Surrogate-model predictions

- C49 ZrSi2(001)/cubic CsF(100) stack: estimated r²SCAN+rVV10 (remark: this method failed a lab check: work of separation) interface separation energy 0.63 J/m2